Estimates from a network trained on simulations for real and hypothetical materials (not calculations)

crystal, space group, system, functional, VBM depth below vacuum [eV]
orthorhombic PbSb2Te4, Pnma, (101) surface plane, ML-r2SCAN+rVV10, 4.9
Gd6MoO12, R-3, (11-20) surface, ML-r2SCAN+rVV10, 4.3
Ca2SrTeO6, P21/c, (100) surface, ML-r2SCAN+rVV10, 5.3
hexagonal Ag15Sc3Mg6Te2S16, P63mc, (10-10) surface plane, ML-r2SCAN+rVV10, 5.4
monoclinic C14H8O3, C2/c, (110) surface plane, ML-r²SCAN, 5.7
CuAl(SO4)2, C2/m, (001) surface, ML-r²SCAN, 5.6
orthorhombic BaRb2Br4, Pnma, (100) surface plane, ML-r²SCAN, 6.2
monoclinic BeNaH3, P21/c, (30-2) surface plane, ML-r²SCAN, 5.9